# Output of a DFT surrogate for materials that may not exist

We ran ML-r2SCAN on tetragonal NbNi2Al [P4/mmm] and found that its modulus of rigidity is 73 GPa.
We ran ML-r²SCAN+rVV10 on monoclinic KTe2I8 [C2/m] and found that its modulus of rigidity is 5.1 GPa.
When tetragonal Zr2TiAu4 [I4/mmm] is calculated with ML-r2SCAN, the modulus of rigidity is 52 GPa.
We ran ML-r²SCAN+rVV10 on monoclinic K6Ta5V5O28 [P2/m] and found that its modulus of rigidity is 40.1 GPa.
We ran ML-r2SCAN on cubic ScIr4Ge [F-43m] and found that its modulus of rigidity is 72 GPa.
We ran ML-r²SCAN+rVV10 on ZnPt2Ge [Cmcm] and found that its modulus of rigidity is 52 GPa.
We ran ML-r2SCAN on triclinic Be4Al7BO16 [P1] and found that its modulus of rigidity is 158 GPa.
We ran ML-r²SCAN+U on LiVO2 [P63mc] and found that its modulus of rigidity is 84 GPa.
We ran ML-r2SCAN on ZrRh2Pt [P4/mmm] and found that its modulus of rigidity is 129 GPa.
When orthorhombic RhSn3 [Cmce] is calculated with ML-r2SCAN, the modulus of rigidity is 45.1 GPa.
We ran ML-PBEsol on orthorhombic ordered Zr1.2Ti0.8Ge3 [C2221] and found that its modulus of rigidity is 89 GPa.
We ran ML-r2SCAN on rhombohedral Sc5Ta2C4N3 [R-3m] and found that its modulus of rigidity is 176 GPa.
We ran ML-r2SCAN on rhombohedral Sc5Zn8Co4Pd [R-3m] and found that its modulus of rigidity is 45.3 GPa.
We ran ML-r²SCAN+rVV10 on orthorhombic Ba2AgInTe4 [I222] and found that its modulus of rigidity is 14.2 GPa.
When monoclinic SrSbAsPbF14 [Cm] is calculated with ML-r2SCAN, the modulus of rigidity is 11.8 GPa.
We ran ML-r2SCAN on hexagonal Na6Ca6AlGaAs8 [P63mc] and found that its modulus of rigidity is 25.0 GPa.
When monoclinic Pd2AsS [P21/c] is calculated with ML-r2SCAN, the modulus of rigidity is 26.3 GPa.
When monoclinic LiNi(SO4)(OH) [P21/c] is calculated with ML-r²SCAN+U, the modulus of rigidity is 41.4 GPa.
We ran ML-r2SCAN on tetragonal BaMgIrIn2 [P4/mmm] and found that its modulus of rigidity is 32.3 GPa.
We ran ML-r2SCAN on tetragonal TbCu4Al8 [I4/mmm] and found that its modulus of rigidity is 74 GPa.
We ran ML-r²SCAN+rVV10 on orthorhombic EuY2Se4 [Pnma] and found that its modulus of rigidity is 30.8 GPa.
We ran ML-r2SCAN on orthorhombic Ca6Cu9As2H7 [Pmm2] and found that its modulus of rigidity is 37.6 GPa.
When monoclinic Ir5Ta9O30 [C2] is calculated with ML-r2SCAN, the modulus of rigidity is 99 GPa.
When CuRe2W4Au2 [P-3m1] is calculated with ML-PBEsol, the modulus of rigidity is 97 GPa.